Surrogate-model predictions

4H-SiC, one Fe atom in place of a host Si atom and interstitial Cr on neighbouring sites by estimated HSE06 -> binding energy for all-neutral constituents 3.05 eV
β-Ga2O3, N_i defect with the Fe_Ga substitutional defect as its nearest neighbour by surrogate HSE06 -> binding energy (positive if they attract) (Fermi level at mid-gap) 0.11 eV
monoclinic HfO2, substitutional P on the Hf site and a single Y atom replacing Hf on neighbouring sites by surrogate HSE06 -> binding energy (positive if they attract) (P_Hf(+1) + Y_Hf(-1) → P_Hf–Y_Hf(0)) 0.61 eV
wurtzite GaN, N interstitial immediately neighbouring an interstitial Li atom by surrogate HSE06 -> pair binding energy (Li_i(+1) + N_i(-1) → Li_i–N_i(0)) 1.4 eV